Surrogate-model predictions

When LaRh(010)/TiRe(111) is calculated with estimated r²SCAN+rVV10, the ideal work of separation is 2.8 J/m2. We ran estimated r²SCAN+rVV10 on lanthanum tristannide (110)/dirhodium phosphide (110) and found that its ideal work of separation is 2.4 J/m2. When technetium(10-10)/ditantalum nitride (0001) is calculated with estimated r²SCAN+rVV10, the ideal work of separation is 6.3 J/m2. When silver subfluoride (10-10)/PdCoO2(01-12) is calculated with estimated r²SCAN+rVV10, the ideal work of separation is 1.4 J/m2. When Pm-3m BaNbO3(110) on P-3m1 CaZn2P2(0001) is calculated with estimated r²SCAN+rVV10 (remark: this method failed a lab check: work of separation), the ideal work of separation is 0.7 J/m2. We ran estimated r²SCAN+rVV10 on Mo2GaC(0001)/aluminum phosphide (110) (remark: this method failed a lab check: work of separation) and found that its ideal work of separation is 3.3 J/m2. When Ti5Al2C3(0001)/molybdenum(110) is calculated with estimated r²SCAN+rVV10, the ideal work of separation is 4.7 J/m2. When AuSn4(010)/iron palladium (101) is calculated with estimated r²SCAN+rVV10, the ideal work of separation is 2.2 J/m2. When Ir(001) on RhSi(110) (FeSi structure) is calculated with estimated r²SCAN+rVV10 (remark: this method has passed no lab check, and failed one on pairs that react), the ideal work of separation is 4.4 J/m2. When gold(110)/lanthanum oxytelluride (101) is calculated with estimated r²SCAN+rVV10 (remark: this method failed a lab check: work of separation), the ideal work of separation is 0.9 J/m2. When Pm-3n Mo3Si(100) on Pm-3m LaSn3(100) is calculated with estimated r²SCAN+rVV10, the ideal work of separation is 3.5 J/m2. We ran estimated r²SCAN+rVV10 on silicon(110)/CdZnTe2(100) [zincblende (110)] and found that its ideal work of separation is 1.2 J/m2. We ran estimated r²SCAN+rVV10 on scandium monosulfide (100)/Nb5Ge3(211) and found that its ideal work of separation is 1.5 J/m2. When Fm-3m NbC(100) on I4/mmm Ba2PbO4(110) is calculated with estimated r²SCAN+rVV10 (remark: this method failed a lab check: work of separation), the ideal work of separation is 2.3 J/m2. We ran estimated r²SCAN+rVV10 on titanium trialuminide (101)/platinum manganese (101) and found that its ideal work of separation is 3.5 J/m2. We ran estimated r²SCAN+rVV10 on Pt2B(10-10)/Sr3BiN(110) (remark: this method failed a lab check: work of separation) and found that its ideal work of separation is 1.4 J/m2. When Pm-3m TiIr3(100) on P42/ncm AuBr(001) is calculated with estimated r²SCAN+rVV10 (remark: this method failed a lab check: work of separation), the ideal work of separation is 1.1 J/m2. When R-3m CuGaO2(01-12) on Immm Rb2PtS2(011) is calculated with estimated r²SCAN+rVV10, the ideal work of separation is 0.7 J/m2. When R-3m RbNdS2(10-14) on R-3m RbDyO2(10-14) is calculated with estimated r²SCAN+rVV10, the ideal work of separation is 0.7 J/m2. When copper(110)/barium aluminate (0001) is calculated with estimated r²SCAN+rVV10 (remark: this method failed a lab check: work of separation), the ideal work of separation is 1.4 J/m2. We ran estimated r²SCAN+rVV10 on NdGa2(10-11)/BaCu2Se2(100) (remark: this method failed a lab check: work of separation) and found that its ideal work of separation is 2.1 J/m2. We ran estimated r²SCAN+rVV10 on P4/mmm PdHg(110) on R-3m KLuS2(10-11) (remark: this method failed a lab check: work of separation) and found that its ideal work of separation is 0.5 J/m2. When the interface between iridium(111) and niobium pentoxide (111) is calculated with estimated r²SCAN+rVV10 (remark: this method failed a lab check: a work of adhesion's change between two substrates), the ideal work of separation is 1.4 J/m2. When dimolybdenum carbide (010)/CaGe2O5(010) is calculated with estimated r²SCAN+rVV10 (remark: this method failed a lab check: work of separation), the ideal work of separation is 1.5 J/m2. We ran estimated r²SCAN+rVV10 on hexagonal cobalt(0001)/aluminum diboride (10-12) and found that its ideal work of separation is 3.8 J/m2. When Ta2Ni(101)/SrSi6N8(100) is calculated with estimated r²SCAN+rVV10 (remark: this method failed a lab check: work of separation), the ideal work of separation is 3.3 J/m2. When titanium diboride (10-12)/manganese antimonide (10-10) is calculated with estimated r²SCAN+rVV10, the ideal work of separation is 2.3 J/m2. We ran estimated r²SCAN+rVV10 on NbRh3(110)/NdPdBi(110) (remark: this method failed a lab check: work of separation) and found that its ideal work of separation is 3 J/m2. We ran estimated r²SCAN+rVV10 on pentatitanium trisilicide (10-11)/Ba2ZnSb2(011) (remark: this method failed a lab check: work of separation) and found that its ideal work of separation is 2 J/m2. When Mo3B2(201)/titanium diselenide (0001) is calculated with estimated r²SCAN+rVV10, the ideal work of separation is 1.4 J/m2. We ran estimated r²SCAN+rVV10 on neodymium antimonide (100)/vanadium nitride (100) and found that its ideal work of separation is 1.2 J/m2. When LaRu2(111)/cubic gallium nitride (111)A is calculated with estimated r²SCAN+rVV10 (remark: this method failed a lab check: work of separation), the ideal work of separation is 3.2 J/m2.